# Properties predicted by machine learning for possibly hypothetical materials

## 6H-SiC(000$\bar{1}$) contacted by TaB
ML-r²SCAN results
interface energy: 3.01 J/m²

## Si(110) contacted by TiAl$_3$
ML-r²SCAN results
interface energy: 1.01 J/m²

## Ge(001) contacted by ZrRuSi
ML-r²SCAN results
interface energy: 0.89 J/m²

## Ni2Si on AlN(0001)
ML-r²SCAN results
interface energy: 2.44 J/m²

## In$_2$AsP(110) contacted by VB$_2$
ML-r²SCAN results
interface energy: 1.63 J/m²

## ZnO(0001) contacted by HfB$_2$
ML-r²SCAN results
interface energy: -2.91 J/m²

## 3C-SiC(110) contacted by Zr$_2$Ag
ML-r²SCAN results
interface energy: 1.17 J/m²

## InAs(110) contacted by LaRu$_2$
ML-r²SCAN results
interface energy: -1.33 J/m²

## CdS(000$\bar{1}$) contacted by ScGa$_2$
ML-r²SCAN results
interface energy: -0.59 J/m²

## InAs(110) contacted by ErSi
ML-r²SCAN results
interface energy: -0.28 J/m²

## α-Ga$_2$O$_3$(0001) contacted by ZrGe$_2$
ML-r²SCAN results
interface energy: -2.38 J/m²

## Zr2Cu on 4H-SiC(000-1)
ML-r²SCAN results
interface energy: 0.82 J/m²

## c-BN(110) contacted by SrVO$_3$
ML-r²SCAN results
interface energy: 1.14 J/m²

## AlGaN$_2$(0001) contacted by TiGe$_2$
ML-r²SCAN results
interface energy: 1.07 J/m²

## Sn on 4H-SiC(0001)
ML-r²SCAN results
interface energy: 1.61 J/m²

## ZrIr2 on AlGaN2(0001)
ML-r²SCAN results
interface energy: 1.19 J/m²

## TiCu2Al on GaAs(001)
ML-r²SCAN results
interface energy: 0.91 J/m²

## Ni2Ga3 on AlGaN2(0001)
ML-r²SCAN results
interface energy: 1.71 J/m²

## AlGaN$_2$(10$\bar{1}$0) contacted by Hf$_5$Ga$_3$
ML-r²SCAN results
interface energy: 0.10 J/m²

## ScNiSi on ZnO(0001)
ML-r²SCAN results
interface energy: -2.95 J/m²

## 3C-SiC(001) contacted by Pd
ML-r²SCAN results
interface energy: -0.37 J/m²

## O-terminated diamond(110) contacted by OsB$_2$
ML-r²SCAN results
interface energy: -0.55 J/m²

## InAlP$_2$(001) contacted by PdSi
ML-r²SCAN results
interface energy: 0.74 J/m²

## Si(110) contacted by MoB, with segregated Sb
ML-r²SCAN results
interface energy: 1.51 J/m²

## InP(001) contacted by Zr$_2$Pd
ML-r²SCAN results
interface energy: -0.91 J/m²

## CdZnTe$_2$(110) contacted by Nb$_3$Ga
ML-r²SCAN results
interface energy: 0.84 J/m²

## InP(110) contacted by MoB
ML-r²SCAN results
interface energy: 1.68 J/m²

## 4H-SiC(000$\bar{1}$) contacted by V$_3$Pd
ML-r²SCAN results
interface energy: 1.43 J/m²

## In$_2$AsP(001) contacted by Zr$_3$Si$_2$
ML-r²SCAN results
interface energy: -0.17 J/m²

## ZnO(000$\bar{1}$) contacted by AuGa$_2$
ML-r²SCAN results
interface energy: 0.69 J/m²

## F-terminated diamond(001) contacted by ZrGa$_2$
ML-r²SCAN results
interface energy: -2.42 J/m²

## β-Ga$_2$O$_3$(001) contacted by Eu
ML-r²SCAN results
interface energy: -4.89 J/m²